{"formula": "Cs₂Ni₃NbP₄ (cesium nickel niobium phosphide)", "sg": "P3̄, No. 147", "xc": "ML-r2SCAN", "min(E_non-FM) − EFM [meV per magnetic atom]": 0}